ML estimates for real and hypothetical materials (not first-principles results)

formula	symmetry	case	theory	remark	result
ordered Sr0.75Ca0.25LaTeAs	P42/mmc, no. 131	-	ML-r2SCAN+rVV10	-	mean electron effective mass 0.35 electron masses
amorphous nickel-magnesium-silicon (66 at.% Ni, 30 at.% Mg and 4 at.% Si)	-	-	ML-DFT (r2SCAN)	a learned potential made the glass	formation energy -0.10 eV/atom
Sc in Au at 550 K	-	-	ML-DFT (r2SCAN)	-	free energy of segregation to grain boundaries -0.16 eV
Cd(O2)F	Cmcm, no. 63	-	ML-r2SCAN+rVV10	-	bulk modulus 50.4 GPa
Sr3CuGe3	Cmm2, no. 35	-	ML-revTPSS	-	formation energy -0.54 eV per atom
Sr2S3MnAl4	P-4m2	-	ML-DFT (r2SCAN)	-	plasma frequency 2.57 eV
Zr3Ru–a-Al2O3 interface, interfacial oxygen 4.5 nm⁻²	-	-	ML-DFT (r2SCAN)	a learned potential made the glass	unrelaxed work of separation 3.05 J/m²
potassium trithioantimonate(III)	R3m, no. 160	Pd atom occupying a S lattice site, under the most favorable growth conditions for the defect	ML-r2SCAN+rVV10 with HSE06 band edges	further charges may be stable	formation energy with Fermi level in mid gap 2.10 eV
Co2AlSi	P4/mmm, no. 123	-	ML-DFT (r2SCAN)	-	shear modulus 118 GPa
amorphous gallium-silicon-arsenic-sulfur (9 at.% Ga, 4 at.% Si, 52 at.% As and 35 at.% S)	-	-	an ML model of a learned potential	-	density 3.68 g/cm³
Pd (111) deposited on AgGaTe2 (101)	-	-	ML-r2SCAN+rVV10 with HSE06 band edges	this method failed a lab check	electron barrier 0.62 eV
CaMgSiO4	Pnma	O migration by the vacancy mechanism, charge: -2, path: the easiest	ML-HSE06 on a learned potential's paths	-	migration barrier 0.79 eV
La2Y2MgAl3	R3m, no. 160	-	ML-r2SCAN, quasi-harmonic to first order	-	mean linear thermal expansion at 300 K by r2SCAN 12.3 10⁻⁶/K
Sn (100)/Li3PO4 (110) (lithiophosphate type) interface	-	-	ML-r2SCAN+rVV10 with HSE06 band edges	-	electron barrier 4.87 eV
Ru (0001)/Pd2Si (0001) (Fe2P type) interface	-	-	ML-r2SCAN+rVV10	this method failed a lab check	work of separation 3.68 J/m²
NiPtGe2	P21/m	(001) surface	ML-DFT (LDA)	-	surface energy 1.52 J/m²
β-AlGaO3/β-AlInxGa1−xO3 (x = 0.5) heterostructure (substrate: β-AlGaO3(001))	-	-	an ML model of a dielectric-dependent hybrid + spin-orbit coupling	this method failed a lab check	hole barrier from the first layer into the second -0.29 eV
YSc2Cu3Te6	P3m1, no. 156	at T = 300 K	ML-r2SCAN+rVV10	-	isotopically pure lattice thermal conductivity 2.55 W/(m K)
Zn2AgIn	P4/mmm, no. 123	(102) slab	ML-DFT (r2SCAN)	-	work function 4.26 eV
Ba4Zn3In	Pmm2, no. 25	-	ML-HSE06 with spin-orbit coupling	-	predicted band gap 0.00 eV
TiZn2Sn2O8	Pmn21, no. 31	-	ML-DFT (r2SCAN)	-	predicted band gap 2.33 eV
TlCuGaF6	P-1, no. 2	-	ML-DFT (r2SCAN)	-	hole mass 18.9 m_e
Hf2Si on H-terminated diamond(111)	-	-	ML-r2SCAN with HSE06 band edges	this method failed a lab check	electron barrier 4.65 eV
PbSnO3/BaZrxTi1−xO3 (x = 0.25) heterostructure (substrate: LaInO3(001))	-	-	an ML model of a dielectric-dependent hybrid + spin-orbit coupling	this method failed a lab check	hole barrier from the first layer into the second 0.36 eV